These notes report only estimates from a machine-learned model of what the named methods would give, not calculations or measurements. Some random noise has been added.

Going by surrogate HSE06, the pair binding energy for neutral defects (energy released on pairing) for F at the O position paired with Cl in an interstitial position in anatase titanium dioxide (No. 141) should be 3.4 eV.
At the surrogate HSE06 level, the association energy (energy released on pairing) for neutral defects for Na_Cu–Na_Cu in Cu2O (#224) is 0.9 eV.
The surrogate HSE06 value of the pairing energy for neutral defects (positive if bound) for a Mo_Hf-Cr_i pair in monoclinic hafnia is about 5.2 eV.
The entry for the $\mathrm{Mn_{i}}$–$\mathrm{Au_{i}}$ pair in zinc-blende GaSb (#216) records the surrogate HSE06 binding energy (positive if they attract) (between neutral defects) as 0.86 eV.
Next is P substituting for O neighboring P substituting for Sr in antiferrodistortive SrTiO<sub>3</sub>, where surrogate HSE06 puts the pairing energy (positive if bound) for neutral defects at 3.2 eV.
